Compound, Symmetry, System, Functional, Result
monoclinic K2Pd2O5, "P21/c, #14", evaluated at temperature T = 300 K, ML-r²SCAN, C_v-weighted anharmonic phonon linewidth as % of frequency 1.75
triclinic BaSr4CaMoWO12, "P1, #1", -, ML-r²SCAN shifted to the HSE06 gap, optical birefringence (λ → ∞) 0.0133